Estimated by a model fitted to DFT

{"formula": "L12 NbIr3(110)/cubic Li2Te(111) stack", "xc": "ML-estimated r2SCAN+rVV10", "remark": "this method failed a lab check: work of separation", "work of separation [J/m2]": 2.07}
{"formula": "B27-TiB(001)/orthorhombic Ba2ZnAs2(010) stack", "xc": "ML-estimated r2SCAN+rVV10", "remark": "this method failed a lab check: work of separation", "work of separation [J/m2]": 1.65}
{"formula": "orthorhombic HfTe5(010)/fluorite CaF2(111) stack", "xc": "ML-estimated r2SCAN+rVV10", "remark": "this method failed a lab check: work of separation", "work of separation [J/m2]": 0.19}
{"formula": "rhombohedral ZnSnF6(11-20)/tetragonal Sr4As2O(101) stack", "xc": "ML-estimated r2SCAN+rVV10", "work of separation [J/m2]": 1.46}
{"formula": "β-PbF2(111)/orthorhombic BaCu2Se2(101) stack", "xc": "ML-estimated r2SCAN+rVV10", "work of separation [J/m2]": 0.88}
{"formula": "B2 HoRh(110)/tetragonal Sn(101) stack", "xc": "ML-estimated r2SCAN+rVV10", "work of separation [J/m2]": 2.26}
{"formula": "Sr(001) on Ta2C(01−12) (anti-CdI2 structure)", "xc": "ML-estimated r2SCAN+rVV10", "remark": "this method has passed no lab check, and failed one on pairs that react", "work of separation [J/m2]": 1.67}
{"formula": "orthorhombic LaRh(010)/rhombohedral LaAlO3(01-12) stack", "xc": "ML-estimated r2SCAN+rVV10", "remark": "this method failed a lab check: work of separation", "work of separation [J/m2]": 1.38}
{"formula": "orthorhombic Pd7Se4(010)/tetragonal W5Si3(101) stack", "xc": "ML-estimated r2SCAN+rVV10", "work of separation [J/m2]": 3.17}
{"formula": "Pnma GeSe(100) on Cmcm InBr(010)", "xc": "ML-estimated r2SCAN+rVV10", "work of separation [J/m2]": 0.4}
{"formula": "β′-NbRu(111)/hexagonal Be(0001) stack", "xc": "ML-estimated r2SCAN+rVV10", "work of separation [J/m2]": 4.62}
{"formula": "cubic HfRu(100)/hexagonal HfB2(10-11) stack", "xc": "ML-estimated r2SCAN+rVV10", "work of separation [J/m2]": 4.55}
{"formula": "R-3m As(0001) on R-3 ZnPdF6(0001)", "xc": "ML-estimated r2SCAN+rVV10", "remark": "this method failed a lab check: work of separation", "work of separation [J/m2]": 0.86}
{"formula": "orthorhombic PdSi(101)/rhombohedral TlBiS2(0001) stack", "xc": "ML-estimated r2SCAN+rVV10", "remark": "this method failed a lab check: work of separation", "work of separation [J/m2]": 0.62}
{"formula": "Pnma Cr3C2(101) on R-3m PdCoO2(01-12)", "xc": "ML-estimated r2SCAN+rVV10", "work of separation [J/m2]": 3.38}
{"formula": "antifluorite Ir2P(111)/tetragonal Sn(110) stack", "xc": "ML-estimated r2SCAN+rVV10", "work of separation [J/m2]": 2.5}
{"formula": "antiperovskite Ti3InN(100)/rhombohedral KSmS2(10-14) stack", "xc": "ML-estimated r2SCAN+rVV10", "remark": "this method failed a lab check: work of separation", "work of separation [J/m2]": 1.58}
{"formula": "bcc Ta(110)/hexagonal CdS(11-20) stack", "xc": "ML-estimated r2SCAN+rVV10", "remark": "this method failed a lab check: work of separation", "work of separation [J/m2]": 2.55}
{"formula": "γ′-Cu3Al(100)/rhombohedral Ga2O3(10-11) stack", "xc": "ML-estimated r2SCAN+rVV10", "remark": "this method failed a lab check: work of separation", "work of separation [J/m2]": 2.11}
{"formula": "orthorhombic SrNbO3(010)/chalcopyrite CuBS2(110) stack", "xc": "ML-estimated r2SCAN+rVV10", "remark": "this method failed a lab check: work of separation", "work of separation [J/m2]": 1.09}
{"formula": "P42/mnm IrO2(101) on Pnma BaI2(001)", "xc": "ML-estimated r2SCAN+rVV10", "remark": "this method failed a lab check: work of separation", "work of separation [J/m2]": 0.83}
{"formula": "tetragonal Fe2B(001)/cubic Sc3InN(100) stack", "xc": "ML-estimated r2SCAN+rVV10", "work of separation [J/m2]": 3.22}
{"formula": "hexagonal Ta4AlC3(0001)/monoclinic SrAl4O7(110) stack", "xc": "ML-estimated r2SCAN+rVV10", "remark": "this method failed a lab check: work of separation", "work of separation [J/m2]": 1.85}
{"formula": "P-6m2 TaN(10-10) on F-43m GaAs(100)", "xc": "ML-estimated r2SCAN+rVV10", "remark": "this method failed a lab check: work of separation", "work of separation [J/m2]": 1}